Formula; Symmetry; Case; Functional; Remark; Result
Y5Sn3; I4/mcm; (100) surface; ML-r2SCAN; -; work function φ 3.44 eV
GaWN3; Cmme; -; ML-r2SCANh; -; predicted VBM–CBM gap 1.81 eV
Ge/In0.0625Al0.125Ga0.8125As heterostructure (substrate: GaAs(001)); -; -; ML-HSE06+SOC; this method failed a lab check; valence band lineup (Ge measured from In0.0625Al0.125Ga0.8125As) 0.61 eV
NiAl(110)–ML PtTe2 interface; -; -; ML-r2SCAN+rVV10; -; ideal work of separation (unrelaxed) 1.08 J/m^2
Zr2TiRu15; P4/ncc; -; ML-r2SCAN; -; predicted VBM–CBM gap 0.00 eV
hexagonal LaBr3(11-20)/tetragonal SnO2(110) heterojunction, coincidence cell 2; -; -; ML-r2SCAN+rVV10 with HSE06 band edges; -; valence band lineup (LaBr3 measured from SnO2) 0.88 eV
Pb2HfZrO6; C222; -; ML-r2SCAN; -; bulk modulus B 135 GPa
Mg4Zn2Sb3N9; Cmcm; -; ML-r2SCAN; -; static εr 16.9